# Surrogate-model predictions for real and hypothetical materials (not first-principles results)

ML-r2SCAN+rVV10 gives amorphous Al62Zr25Hf13 oxide (remark: a learned potential made the glass) a density of 4.86 g/cm³.